Compound	Space group	Method	ρ(300 K) [μΩ-cm]
Yb-Ni-Al compound Yb2NiAl	Fm-3m, cubic	ML-r2SCAN	15.6